WB on 6H-SiC(000-1) by ML-r²SCAN => interfacial energy 2.41 J m-2
ZnAl$_{2}$S$_{4}$ (2L) by ML-r2SCAN+rVV10 (remark: this method failed a lab check) => separation work 0.449 J m-2
non-crystalline Ba$_{39}$Se$_{18}$S$_{43}$ (at.%) by ML-r²SCAN (remark: a learned potential made the glass) => DC dielectric constant 14.9
Zn$_{2}$SnGeAs$_{4}$ (space group I-4, #82), (110) facet by ML-r2SCAN+rVV10 => valence band maximum below the vacuum level 5.13 eV
Sr solute in Ag at 600 K by ML-r²SCAN => segregation free energy at grain boundaries (ΔF$_{seg}$) -0.90 eV
non-crystalline (B$_{2}$O$_{3}$)$_{0.377}$(Al$_{2}$O$_{3}$)$_{0.262}$(SiO$_{2}$)$_{0.361}$ by ML-r²SCAN (remark: a learned potential made the glass) => DC dielectric constant 4.62
C$_{12}$H$_{12}$I$_{4}$AgP$_{2}$ (space group P-1, #2) by ML-r2SCAN+rVV10 => rigidity modulus 4.9 GPa
Ti(10-10) (P6$_{3}$/mmc)/CuGaTe$_{2}$(110) (I-42d) by ML-r2SCAN+rVV10 with HSE06 band edges (remark: this method failed a lab check) => Φ$_{Bn}$ 0.59 eV
alpha-chromium, Pd at infinite dilution by ML-r²SCAN => solution energy E$_{sol}$ (elemental solute reference) 0.51 eV
Ti5Tl (space group R32) by ML-r²SCAN => rigidity modulus 49.0 GPa
SmPaWO$_{7}$ (space group C2, #5) by ML-r²SCAN => average electron effective mass 6.7 mₑ
Sn2Si (space group I4/mcm), (101) surface by ML-r2SCAN+rVV10 => WF 4.34 eV
YPaO$_{4}$ (space group C2/m, #12), (001) facet by an ML model of the study of adsorption in HSE06+D4 (starting from r2SCAN's structures) => ΔE$_{ads}$ of H (HSE06-D4) 0.66 eV
B$_{6}$AsP$_{5}$ (space group C222, #21) by ML-r²SCAN => ΔH$_{f}$ -0.40 eV per atom
amorphous Ge17Sb15S35Se33 by an ML model of a learned potential => density (d) 3.75 g/cm3
ScPt$_{3}$(111) (Pm-3m)/HoNiSb(110) (F-43m) by ML-r2SCAN+rVV10 with HSE06 band edges (remark: this method failed a lab check; 4f levels left out) => Φ$_{Bn}$ 0.18 eV
KAg$_{3}$O$_{2}$ (space group Cmcm, #63), at a temperature of 300 K by ML-r²SCAN => k$_{L}$ (no isotope scattering) 1.11 W/(m K)
Ba$_{5}$Ge$_{2}$N$_{6}$ (space group C2/c, #15) by ML-r²SCAN => hole eff. mass 3.10 mₑ
La$_{2}$Re$_{3}$B$_{7}$ (space group Pcca, #54) by ML-r²SCAN => plasma energy 1.85 eV
La2Mg8SiOs (space group P4/mmm) by ML-r²SCAN => room-temperature resistivity 39.1 uOhm cm
silver indium oxide (space group P2$_{1}$/c, #14), (11-3) facet by ML-r²SCAN => valence band maximum below the vacuum level 5.60 eV
BeF$_{2}$(10-11) (P3$_{1}$21) covered by MgS(100) (Fm-3m) by ML-r2SCAN+rVV10 with HSE06 band edges => valence band discontinuity ΔE$_{v}$ (positive if higher in MgS) 5.53 eV
K$_{5}$InO$_{4}$ (space group Pmn2$_{1}$, #31), (120) facet by ML-r2SCAN+rVV10 => surface energy σ 0.51 J m-2
Na$_{3}$Li$_{7}$NpTa$_{3}$O$_{16}$ (space group P-1, #2), (010) facet by ML-r2SCAN+rVV10 => surface energy σ 0.72 J m-2